# Estimates from a network trained on simulations for real and hypothetical materials (not first-principles results)

ML-r²SCAN+rVV10 run on Cd₄Te₃S (010) surface (Pmn2₁) finished: surface energy per unit area = 0.35 J m-2
ML-r²SCAN run on Ag₅Nb₃ (P1̄) finished: estimated electronic band gap = 0.00 eV
ML-r²SCAN run on crystalline V₃NbC₄/a-HfSiO₄ gate stack (remark: a learned potential made the glass) finished: ideal work of separation with unrelaxed surfaces = 0.79 J m-2
ML-r²SCAN+rVV10 run on V₂ZnSrO₇ (311̄) surface (P2/m) finished: IP = 7.28 eV
ML-r²SCAN with hybrid band edges run on amorphous Nd0.7Ti0.3O1.65 on Si (remark: a learned potential made the glass; this method failed a lab check; 4f levels left out) finished: conduction band discontinuity (Nd₀.₇Ti₀.₃O₁.₆₅ relative to Si) = 1.57 eV
ML-r²SCAN+rVV10 run on Y2Mn4Ga3C3 (P-6m2) finished: elastic shear modulus = 90 GPa
ML-r²SCAN+rVV10 run on CdBa₃Se₄ (P4̄3m) (remark: without LO-TO splitting) finished: highest optical phonon frequency at Γ = 163 cm-1
ML-r²SCAN run on CoTi3S6 (P4/mbm), Co and Ti on each other's sites, charge: 0 finished: site-exchange energy for two neighboring atoms = 1.08 eV
ML-r²SCAN run on Ga in Pt at 850 K finished: segregation free energy at grain boundaries (ΔF_seg) = -0.09 eV
ML-r²SCAN+rVV10 run on C40 NbGe₂(101̄0) on top of cubic Gd₂O₃(110) (remark: this method failed a lab check) finished: work of separation per unit area = 1.67 J m-2
ML-HSE run on Hf₂N₂Se (P6₃/mmc), vanadium dopant on a hafnium site (remark: further charges may be stable) finished: acceptor level (0/−) above Ev = 0.65 eV
ML-r²SCAN with hybrid band edges run on amorphous Si1O1.71N0.19 on GaSb (remark: a learned potential made the glass; this method failed a lab check) finished: conduction band discontinuity (Si₁O₁.₇₁N₀.₁₉ relative to GaSb) = 3.75 eV
ML-r²SCAN+rVV10 with HSE06 band edges run on P42/mnm TaO2(100) on Fm-3m PbSe(100) (remark: this method failed a lab check) finished: electron injection barrier = -0.34 eV
ML-r²SCAN run on LaZn/6H-SiC(0001) finished: interfacial energy per unit area (γ_int) = 1.37 J m-2
ML-r²SCAN run on WMoY₂La₂O₁₂ (116) surface (I4₁/acd), from the bulk band edges finished: IP = 6.62 eV
ML-r²SCAN+rVV10 with HSE06 band edges run on cubic RbI(110)/zircon-type CaCrO₄(100) junction finished: VBO (RbI relative to CaCrO₄) = 1.93 eV